* Sr6FeNi3Ge8 [P-3m1]: ML-r2SCAN+rVV10 K_0 60 GPa
* Sr2In2Al(1 1 -1) slab [C2/m]: an ML model of the study of adsorption in HSE06+D4 (starting from r2SCAN's structures) ΔE_ads(CO) at the HSE06-D4 level -1.1 eV
* a-SiO2/a-HfO2 interface with Ga–Ge oxide interlayer (cation ratio 75:25): ML-r²SCAN (remark: a learned potential made the glass; this method failed a lab check; the HfO2 is largely crystalline) V_th shift 0.11 V
* Hf3Al3Ga7Si2Sn3 [P4mm], (102) surface: ML-r²SCAN vacuum work function 4.2 eV
* SrSnP2HIO7 [Pnma], C substituting for O (C_O): ML-DD-RSH-CAM (remark: further charges may be stable) (0/−) thermodynamic transition level above the valence band edge 2.2 eV
* Sb3AsTeSe [P21/m]: ML-r2SCAN+rVV10 estimated electronic band gap 0.0 eV
* K0.5Na0.5Ta0.5Nb0.5O3/SrHf0.5Zr0.5O3 heterojunction, (001) orientation, at the in-plane lattice constant of BaHf0.75Ge0.25O3: an ML model of a dielectric-dependent hybrid+SOC (remark: this method failed a lab check) conduction band step from K0.5Na0.5Ta0.5Nb0.5O3 to SrZr0.5Hf0.5O3 2.4 eV
* H9WC7N7O9 [P1]: ML-r2SCAN+rVV10 formation enthalpy -0.7 eV atom⁻¹
* Y4PdAl3 [P4/mmm]: ML-r²SCAN formation enthalpy -0.5 eV atom⁻¹
* PbGa4O8 [C2/m]: ML-r2SCAN+rVV10 m_h* 5 m_e
* AlIn4Sb2F13 [I41/a]: ML-r2SCAN+rVV10 m_h* 6 m_e
* Zr5Si3/AlGaN2 (0001) contact: ML-r2SCAN with HSE06 band edges (remark: this method failed a lab check) n-type Schottky barrier height 0.7 eV
* Ag2GaSe2S [Cc]: ML-r²SCAN electron-phonon resistivity at 300 K 113 μΩ-cm
* monolayer HfS2 on Co(10-10): ML-r2SCAN+rVV10 work per unit area to rigidly separate the interface 1.4 J m⁻²
* RbPbClO6(10-12) slab [P6322], from the bulk band edges: ML-HSE06 VBM depth below vacuum 8.3 eV
* iron-tungsten-boron metallic glass (78 at.% Fe, 12 at.% W and 10 at.% B): ML-r²SCAN (remark: a learned potential made the glass) ΔE_f 0.2 eV atom⁻¹
* Li10Bi4Te3 [P4/mmm]: ML-r2SCAN+rVV10 estimated electronic band gap 0.0 eV
* a-Zr24.4W12O21N42.6: ML-r2SCAN+rVV10 (remark: a learned potential made the glass) elastic modulus (E) 143 GPa
* Be3Si2O7(0 0 1) slab [P21], from the bulk band edges: ML-r²SCAN VBM depth below vacuum 8.6 eV
* a-B-W-Pb-O (cation ratio B:W:Pb = 48:34:18): ML-r²SCAN (remark: a learned potential made the glass) ε(0) 9
* Ir (001) deposited on MoN-ended δ-MoN-structured MoN (11−20): ML-r2SCAN+rVV10 (remark: this method failed a lab check) interfacial work of separation 4.7 J m⁻²
* β-Al0.5In0.25Ga1.25O3/β-AlGa0.5In0.5O3 heterojunction, (001) orientation, at the in-plane lattice constant of β-Ga2O3: an ML model of a dielectric-dependent hybrid+SOC (remark: this method failed a lab check) valence band step from β-AlIn0.5Ga0.5O3 to β-Al0.5In0.25Ga1.25O3 0.0 eV
* Cu2ZnI4 [Cmcm]: ML-r2SCAN+rVV10 m_e* 0.4 m_e
* SrCr6Ge4(11-20) slab [P-6m2]: ML-r²SCAN surface energy per unit area 1.3 J m⁻²
* YGa6/c-BN (110) contact: ML-r²SCAN interface energy per unit area 3.0 J m⁻²
* Li4Cr3Ag2O12 [I-42m]: ML-r²SCAN low-frequency dielectric constant 9
* Sr6Mn5O15 [R32]: ML-HSE06 high-frequency dielectric constant ε_∞ 4.4
* amorphous Ba0.54Hf0.46O1.33N0.09: ML-r2SCAN+rVV10 (remark: a learned potential made the glass) ΔE_f -3.3 eV atom⁻¹
* film of hexagonal YB2 (10-11) on rhombohedral NdAlO3 (01-12): ML-r2SCAN+rVV10 (remark: this method failed a lab check) interfacial work of separation 1.9 J m⁻²
* amorphous copper-silicon-phosphorus (56 at.% Cu, 19 at.% Si and 25 at.% P): ML-r²SCAN (remark: a learned potential made the glass) ΔE_f 0.1 eV atom⁻¹
* NaYTh2Ge3 [C2/m]: ML-r²SCAN K_0 66 GPa
* scandium tellurate [P42/mnm]: ML-r²SCAN ε_∞ (r2SCAN) 4.2